Machine-learning estimates:

Within ML-RPBE, a (1 0 0) slab of LiGa10Fe5Ni12Ir4 (Pbam) is found to have an E_ads(H) from RPBE of -0.6 eV.